Estimated by a model fitted to DFT

polar orthorhombic HfO₂ (space group Pca2₁), Hf vacancy neighboring a vanadium interstitial defect
functional: ML-HSE06
pair binding energy (isolated defects minus complex) for (V_Hf–vanadiumᵢ)⁻⁴ formed from V_Hf⁻⁴ + vanadiumᵢ⁰: 1.46 eV

β-SiC, substitutional Ge on the C site neighboring a Ni interstitial defect
functional: ML-estimated HSE06
remark: shallow levels aren't counted
charge-state transition level (0/+1) referenced to the VBM: 1.04 eV